formula	symmetry	system	functional	ionization energy [eV]
Ba2CaIrO6	C2/m	(20-1) surface, from the bulk band edges	ML-r2SCAN	2.66
(010)-oriented Li3AlBi2 surface	Ibam, no. 72	from the bulk band edges	ML-HSE06	3.77
RaSrTi2O6	P4/mmm	(113) surface, from the bulk band edges	ML-HSE06	6.48
Na<sub>5</sub>InSe<sub>4</sub>	Pbca	(010) facet, from the bulk band edges	ML-HSE06	4.74
Sb<sub>6</sub>As<sub>8</sub>Te<sub>21</sub>	P31c	(10-11) facet, from the bulk band edges	ML-r2SCAN+rVV10	4.87
NaCeAgSe<sub>3</sub>	P2<sub>1</sub>/m	(113) facet, from the bulk band edges	ML-HSE06	5.50
Ag<sub>2</sub>CuO<sub>2</sub>	C2/m	(20-1) facet, from the bulk band edges	ML-r2SCAN	5.23
melilite-type Ca<sub>2</sub>ZnGe<sub>2</sub>O<sub>7</sub>	-	(100) facet, from the bulk band edges	ML-r2SCAN	7.46